Estimated by a model fitted to DFT

At the surrogate r²SCAN+rVV10 level, I4/mmm ZrH2(101) on R-3m CaCN2(01-12) (remark: this method failed a lab check: work of separation) shows a work of separation of 1 J/m².